Properties predicted by machine learning for materials that may not exist (not calculations)

crystal & method & remark & E$_{c}$ − E$_{F}$ at the interface [eV] \\
\hline
413 MAX phase AlTi$_{4}$N$_{3}$(0001) on top of trigonal BaMg$_{2}$As$_{2}$(0001) & ML-r2SCAN+rVV10 with HSE06 band edges & this method failed a lab check & 0.02 \\
tetragonal copper dialuminide (110) on top of cubic lithium bromide (100) & ML-r2SCAN+rVV10 with HSE06 band edges & this method failed a lab check & 3.06 \\
Im-3m Nb(110) on Pna21 ZnSiN2(010) & ML-r2SCAN+rVV10 with HSE06 band edges & this method failed a lab check & 1.96 \\
rhombohedral bismuth(0001) on top of orthorhombic barium iodide (100) & ML-r2SCAN+rVV10 with HSE06 band edges & this method failed a lab check & 1.19 \\
hexagonal tantalum disulfide (0001) on top of cubic rubidium bromide (100) & ML-r2SCAN+rVV10 with HSE06 band edges & this method failed a lab check & 4.46 \\
cubic niobium monoxide (100) on top of triclinic CaGe$_{2}$O$_{5}$(010) & ML-r2SCAN+rVV10 with HSE06 band edges & this method failed a lab check & 0.65 \\
hexagonal magnesium(10$\bar{1}$1) on top of rhombohedral boron subarsenide (10$\bar{1}$1) & ML-r2SCAN+rVV10 with HSE06 band edges & this method failed a lab check & 1.32 \\
Pm-3m Ni3Si(111) on F-43m GaAs(100) & ML-r2SCAN+rVV10 with HSE06 band edges & this method failed a lab check & 0.94 \\